Estimated by a model fitted to DFT

3C-SiC, complex of a Ga_C substitution and an O_C substitution by ML-predicted HSE06 → binding energy (positive if they attract) (between neutral defects) 2.21 eV
HfSiO4 (I41/amd), S interstitial, q = 0, zircon-type by ML-estimated r2SCAN → migration enthalpy 0.55 eV
tetragonal SnO, Be-on-Sn substitution and the Fe_Sn substitutional defect on neighbouring sites by ML-estimated HSE06 → charge-conserving binding energy for Be_Sn(-1) + Fe_Sn(0) → Be_Sn–Fe_Sn(-1) 0.35 eV
monoclinic ZrO2 (P21/c), Sr in place of one Zr atom beside substitutional Li on the Zr sublattice by ML-estimated HSE06 (remark: shallow levels aren't counted) → ε(-3/-5) − E_V 2.55 eV
zinc-blende InP (F-43m), Ni replacing an In atom paired with a missing In atom by ML-predicted HSE06 → binding energy (positive if they attract) (Ni_In(+1) + v_In(0) → Ni_In–v_In(+1)) 0.56 eV
rutile TiO2, 1NN complex of S substituting for O with a single Mg atom replacing Ti by estimated HSE06 → stabilization energy of the pair in Mg_Ti(-2) + S_O(+8) → Mg_Ti–S_O(+6) 1.37 eV
monoclinic HfO2 (P21/c), B-on-Hf substitution directly beside Cd on the Hf sublattice by estimated HSE06 → fixed-charge binding energy for B_Hf(+1) + Cd_Hf(+1) → B_Hf–Cd_Hf(+2) 1.16 eV
wurtzite GaN, niobium in place of one gallium atom beside lithium at a gallium site by surrogate HSE06 → binding energy for all-neutral constituents 5.29 eV
Hf0.5Zr0.5O2 in hafnia's polar orthorhombic form, with Hf and Zr in alternate (001) planes, In_Hf-La_Zr pair by ML-predicted HSE06 (remark: shallow levels aren't counted) → thermodynamic charge transition level (+2/+1) from the valence band 0.41 eV
zinc-blende GaAs, C on Ga's site next to interstitial Fe by surrogate HSE06 (remark: shallow levels aren't counted) → transition level above valence band (0/-1) 1.15 eV
β-Si3N4 (P63/m), Zr on Si's site next to interstitial vanadium (V, which isn't a vacancy) by surrogate HSE06 (remark: shallow levels aren't counted) → (-/2-) double acceptor level above the valence band 5.24 eV
BN (F-43m), Ge in interstitial configuration [+1], zinc-blende by ML-estimated HSE06 → migration barrier 1.93 eV